LiBa4CuO4(CO3)2 [I-42m] / ML-r2SCAN / basal-plane hole effective mass 1.27 m_e
rhombohedral Li$_3$PdIn$_3$O$_8$ [No. 166] / ML-r2SCAN / basal-plane hole effective mass 2.22 m_e
rhombohedral Ba$_4$Ce$_2$BiNbO$_{12}$ [No. 148] / ML-r2SCAN / basal-plane hole effective mass 1.51 m_e
Rb4Zr2I3Br8F [I4/mmm] / ML-r²SCAN+rVV10 / basal-plane hole effective mass 1.91 m_e